Estimated by a model fitted to DFT

{"compound": "Pa-3 SrN2O6(100) on P-3m1 Pr2O2S(01-11)", "method": "ML-estimated r2SCAN+rVV10", "work of separation W_sep [J/m^2]": 0.5}
{"compound": "tetragonal Zr2Si (001) deposited on tetragonal BaHfN2 (001)", "method": "ML-estimated r2SCAN+rVV10", "remark": "this method failed a lab check: work of separation", "work of separation W_sep [J/m^2]": 0.9}
{"compound": "tetragonal TaAs (103) deposited on β-BaO2H2 (001)", "method": "ML-estimated r2SCAN+rVV10", "remark": "this method failed a lab check: work of separation", "work of separation W_sep [J/m^2]": 0.6}
{"compound": "hexagonal SrPd5 (10-10) deposited on cubic TaN (100)", "method": "ML-estimated r2SCAN+rVV10", "work of separation W_sep [J/m^2]": 3.1}
{"compound": "fcc Al (100) deposited on hexagonal SrAg5 (0001)", "method": "ML-estimated r2SCAN+rVV10", "work of separation W_sep [J/m^2]": 2.1}
{"compound": "I4/mcm Mo2B(101) on P4/mmm NbIr(110)", "method": "ML-estimated r2SCAN+rVV10", "work of separation W_sep [J/m^2]": 5.6}
{"compound": "trigonal TiSe2 (0001) deposited on cubic CdS (110)", "method": "ML-estimated r2SCAN+rVV10", "remark": "this method failed a lab check: work of separation", "work of separation W_sep [J/m^2]": 0.3}
{"compound": "cubic Cs2SnCl6 (111) deposited on monoclinic V2O5 (001)", "method": "ML-estimated r2SCAN+rVV10", "work of separation W_sep [J/m^2]": 0.2}
{"compound": "cubic TmAu (110) deposited on cubic CsBr (110)", "method": "ML-estimated r2SCAN+rVV10", "remark": "this method failed a lab check: work of separation", "work of separation W_sep [J/m^2]": 0.6}
{"compound": "Pm-3m ErMg(110) on P42/mnm MgH2(110)", "method": "ML-estimated r2SCAN+rVV10", "remark": "this method failed a lab check: work of separation", "work of separation W_sep [J/m^2]": 1.5}
{"compound": "tetragonal TiSb2 (110) deposited on trigonal SiO2 (01-11)", "method": "ML-estimated r2SCAN+rVV10", "remark": "this method failed a lab check: work of separation", "work of separation W_sep [J/m^2]": 1.3}
{"compound": "cubic Mo3Ga (111) deposited on rhombohedral RbDyO2 (0001)", "method": "ML-estimated r2SCAN+rVV10", "remark": "this method failed a lab check: work of separation", "work of separation W_sep [J/m^2]": 0.5}
{"compound": "α-Pt2Si (101) deposited on rock-salt ThSe (100)", "method": "ML-estimated r2SCAN+rVV10", "work of separation W_sep [J/m^2]": 2.4}
{"compound": "tetragonal Pt3Ge (101) deposited on trigonal BaSb2O6 (11-20)", "method": "ML-estimated r2SCAN+rVV10", "remark": "this method failed a lab check: work of separation", "work of separation W_sep [J/m^2]": 1.4}
{"compound": "hexagonal ZrB2 (10-11) deposited on hexagonal WS2 (0001)", "method": "ML-estimated r2SCAN+rVV10", "remark": "this method failed a lab check: work of separation", "work of separation W_sep [J/m^2]": 0.7}
{"compound": "cubic Ir (110) deposited on monoclinic MgWO4 (010)", "method": "ML-estimated r2SCAN+rVV10", "remark": "this method failed a lab check: work of separation", "work of separation W_sep [J/m^2]": 1}